## Ni8GaHo7GdSb7 [P1, triclinic]
ML-hybrid DFT (HSE06) results
remark: 4f levels left out
estimated bandgap: 0.3 eV